Q: What does ML-RPBE give for the (001) surface of Li2Nd2Ge3 [Cmcm]?
A: The RPBE ΔE$_{ads}$(*H) is -0.4 eV.

Q: What does ML-r²SCAN+rVV10 give for Rb$_{2}$Ge$_{3}$Br$_{8}$ [P1, triclinic]?
A: The valence-band hole effective mass is 1.1 mₑ.

Task: estimate the ML-HSE06 hybrid DFT result for the CaAg$_{2}$TiS$_{4}$ (102) surface [I-42m, tetragonal] (from the bulk band edges).
Answer: VBM depth below vacuum 6.2 eV

Task: estimate the ML-r2SCAN meta-GGA result for the Ti host with Fe solute at T = 900 K.
Answer: ΔG$_{seg}$ (bulk → GB) -0.4 eV

Task: estimate the ML model of the study of a defect (r²SCAN, against HSE06's band edges) result for a Ni interstitial (Ni$_{\mathrm{i}}$) in BaCaSi [Pnma, orthorhombic] (remark: further charges may be stable).
Answer: E$_{f}$(defect) at E$_{F}$ = (E$_{V}$ + E$_{C}$)/2 for the most favorable chemical potentials 1.2 eV

Q: What does ML-r2SCAN meta-GGA give for the La$_{5}$Pt$_{2}$In$_{4}$ (121) surface [Pbam, orthorhombic]?
A: The surface energy per unit area is 0.9 J/m^2.

Task: estimate the ML-r2SCAN meta-GGA result for the (201) surface of Si2PtRh [P-421m].
Answer: surface energy per unit area 1.5 J/m^2

Q: What does ML-r²SCAN+rVV10 with HSE06 band edges give for rhombohedral ZnSnF$_{6}$ (01-12) on top of rhombohedral SnSb$_{2}$Te$_{4}$ (0001)?
A: The valence band discontinuity ΔE$_{v}$ (positive if higher in ZnSnF$_{6}$) is -6.3 eV.

Task: estimate the ML-r2SCAN meta-GGA result for NbGa(ThO$_{4}$)$_{2}$ [P-3, trigonal].
Answer: electron band mass 4 mₑ

Task: estimate the ML-r²SCAN, quasi-harmonic to first order result for Mg$_{2}$Al$_{2}$Ni$_{3}$Hg$_{2}$Rh$_{3}$ [C222, orthorhombic].
Answer: α$_{V}$/3 at room temperature (r2SCAN) 13 ppm/K

Q: What does ML-r2SCAN meta-GGA give for the Ta host with Zn solute at T = 750 K?
A: The ΔG$_{seg}$ (bulk → GB) is -0.8 eV.

Q: What does ML-r2SCAN meta-GGA give for ZrPd3 on AlN(10-10)?
A: The interfacial energy is 2.1 J/m^2.